Calculated results with some random noise added

1. monoclinic HfO2 (P21/c), Y–vacancy defect pair (Y_Hf–V_O): approximate HSE binding energy (positive if they attract) (Fermi level at the conduction band's bottom) -0.21 eV
2. wurtzite GaN (P63mc), S on N's site next to Zn on Ga's site: approximate HSE binding energy (positive if they attract) (between neutral defects) 3.93 eV